Machine-learning estimates (not first-principles results).

SrSc2S4 (space group No. 62) by ML-G0W0 with spin-orbit coupling → predicted band gap 2.8 eV
CoMnTeO6 (space group No. 102) by ML-r2SCAN+U (remark: without LO-TO splitting) → highest zone-center phonon 753 cm-1
cubic HgF2(100)/orthorhombic Ta3N5(001) stack by ML-r2SCAN+rVV10 with HSE06 band edges → valence offset (film less substrate) -1.7 eV
cubic SiGe(110)/TiO2(112) [I4_1/amd] stack, lattice match 2 by ML-r2SCAN+rVV10 with HSE06 band edges → valence offset (film less substrate) 3.2 eV
MgZn3Se4 (space group No. 215), Na_Mg center by an ML model of the study of a defect (r2SCAN, against HSE06's band edges, with one trapped carrier's self-interaction removed) (remark: further charges may be stable) → defect's formation energy in mid-gap, under the growth that favours it 0.6 eV
Cs2UO2(P2O7) (space group Pmmn), Ba on Cs's site by ML-r2SCAN with HSE06 band edges (remark: further charges may be stable) → transition level above valence band (+1/0) 3.1 eV
RhFe5Ga6 (space group No. 71) by ML-r2SCAN → plasma frequency 2.4 eV
TiN(001) bonded to WO3(010) by ML-r2SCAN+rVV10 with HSE06 band edges → electron barrier -0.1 eV
Al4ZnS7 (space group No. 7) by ML-r2SCAN → electronic permittivity 4.4
Si14H12CoF2O6 (space group No. 14) by ML-r2SCAN+rVV10 → hole mass 2.9 m_e
Sc3Mg/a-ZrO2, with 2 interfacial O atoms per nm² by ML-r2SCAN (remark: a learned potential made the glass) → unrelaxed work of separation 4.6 J/m²
ThZrC2(0001) (space group No. 166) by ML-r2SCAN → surface energy 1.9 J/m2
Si0.71875Ge0.28125/Ge0.96875Sn0.03125 on Ge(001) by ML-HSE06 + SOC (remark: this method failed a lab check) → electron barrier from the first layer into the second 0.5 eV
Tl(0001) on Y2SiO5(−111) (X2 oxyorthosilicate structure) by ML-r2SCAN+rVV10 with HSE06 band edges → electron barrier 2.7 eV
AlGaAs (Al content 87.5%)/GaAsSb (Sb content 18.75%) interface grown on Zn0.5Cd0.5Te(001) by ML-HSE06 + SOC (remark: this method failed a lab check) → hole barrier from the first layer into the second -0.5 eV
LaPd2F11(001) (space group No. 140), from the bulk band edges by ML-r2SCAN → ionization potential 9.8 eV